Learned estimates of DFT results for known or invented materials (not calculations)

cubic Os₂FeSc (space group Fm-3m); ML-r²SCAN; ρ 14 g/cc